Approximate values from a learned model for real and hypothetical materials:

Compound; Symmetry; Case; Theory; Remark; Result
crystalline Ti₃Nb on top of a-ZrO₂; -; -; ML-DFT-r2SCAN; "a learned potential made the glass; this method failed a lab check"; effective workfunction Φ_eff 3.60 eV
crystalline NbTaC₂ on top of a-Al₂O₃, interfacial oxygen 4.5 nm⁻²; -; -; ML-DFT-r2SCAN; "a learned potential made the glass; this method failed a lab check"; effective workfunction Φ_eff 4.09 eV
a-Pb₀.₅₈P₀.₁₉Ta₀.₁₃Nb₀.₁O₁.₆₃; -; -; ML-r²SCAN+rVV10; a learned potential made the glass; Young's modulus 36.9 GPa
Al on a ZnO(10-10) substrate; -; -; ML-DFT-r2SCAN; -; interfacial energy γ -4.59 J m-2
ZrCuGa; No. 189; (Ga_Cu + Cu_Ga) defect complex, charge: 0; ML-DFT-r2SCAN; -; energy cost of swapping two nearby atoms 0.80 eV
Ti₃O₃N₂; No. 12; niobium substituting for titanium; an ML model of the study of a defect (r²SCAN, against HSE06's band edges); further charges may be stable; formation energy of the defect with the Fermi level at mid-gap, under growth conditions that favour it -0.05 eV
Ba₃Ga₂Sn₃Sb₁₂Au₆S₃; No. 23; -; ML-r²SCAN and r²SCAN+rVV10; -; static dielectric constant κ 26.8
Ba₃SbN; No. 194; -; ML-DFT-HSE06; -; high-frequency dielectric constant 8.4
a-Sc₀.₃₂Si₀.₂₄Ti₀.₂₃Zr₀.₂₁O₁.₈₄; -; -; ML-DFT-r2SCAN; a learned potential made the glass; static relative permittivity εr 16.4
a-Al₀.₆₁Ta₀.₃₉O₁.₈₉; -; -; ML-r²SCAN with HSE06's shift; "a learned potential made the glass; this method failed a lab check"; predicted optical band gap Eg from the Tauc plot 4.94 eV
TaCrIr4Ru2; P-62c; neutral Ru vacancy, Ru-rich; ML-DFT-r2SCAN; -; formation energy 2.47 eV
Cu₂HgSnS₂Se₂; No. 42; -; ML-r²SCAN+rVV10; -; ΔHf -0.34 eV per atom